Compound; Symmetry; System; Functional; Remark; Formation energy E_f of the defect with charge +1 for a Fermi level at the top of the valence band [eV]
Ag2InGaS4; I-4; Be on Ga's site, in the growth that favours it most; ML-r²SCAN with HSE06 band edges; further charges may be stable; 1.50
CaAlSiO4F; C2/c; Cl on F's site, in the growth that favours it most; ML-r²SCAN with HSE06 band edges; further charges may be stable; 1.17
Bi2Mo2O9; Pbcn; Mo vacancy, in the growth that favours it most; ML-r²SCAN with HSE06 band edges; further charges may be stable; 5.04
NaNbO3; R-3; interstitial O, in the growth that favours it most; ML-r²SCAN with HSE06 band edges; further charges may be stable; 0.71
FeSi4As4; P1; As-site Ge, optimal growth conditions for forming the defect; ML-r²SCAN with HSE06 band edges; further charges may be stable; 0.73
SrCa4O5; I4/m; O-site F, optimal growth conditions for forming the defect; ML-r²SCAN with HSE06 band edges; further charges may be stable; -3.64
CaS; Fm-3m; H on S's site, in the growth that favours it most; ML-r²SCAN with HSE06 band edges; further charges may be stable; 0.07
CdAg2SiS4; Pmn21; Cd-site Tm, optimal growth conditions for forming the defect; ML-r²SCAN with HSE06 band edges; further charges may be stable; -0.06
CsNbO9S2; Pnma; O-site N, optimal growth conditions for forming the defect; ML-r²SCAN+rVV10 with HSE06 band edges; further charges may be stable; 2.35
GaCuTe2; I-42d; interstitial H atom, optimal growth conditions for forming the defect; ML-r²SCAN+rVV10 with HSE06 band edges; further charges may be stable; 1.53
Ba(AsF6)F; P-1; interstitial H, in the growth that favours it most; ML-r²SCAN with HSE06 band edges; further charges may be stable; -2.84
AgBaP; P63/mmc; P monovacancy, optimal growth conditions for forming the defect; ML-r²SCAN with HSE06 band edges; further charges may be stable; 1.15